Surrogate-model predictions

formula	method	remark	interfacial work of separation [J/m²]
zirconium(0001) on top of orthorhombic perovskite-type sodium tantalate (001)	estimated r2SCAN+rVV10	this method failed a lab check: a work of adhesion's change between two substrates	2.3